Estimates, from a fitted model

# ML-estimated formation enthalpy [eV atom⁻¹]; ML-estimated volume per atom [Å³ per atom]; ML-estimated incompressibility [gigapascals]; ML-estimated maximum zone-centre phonon frequency [cm⁻¹]; ML-estimated linear thermal expansion coefficient [ppm/°C]
Br2Cd3Cl4 -1.28 26 22.7 229 25.1
Ge4Re -0.04 16.7 134 266 11.3
AgRb3S2 -1.06 35 19.2 278 28.5
Ag3AlF6 -2.23 13.1 67 615 19.2
Na2HfO3 -2.91 12.5 87 577 17.0
NiSb3 -0.17 23 88 230 11.8
SbZr2 -0.81 22 104 247 10.4
Y2Zr2O7 -3.84 13.1 167 781 9.1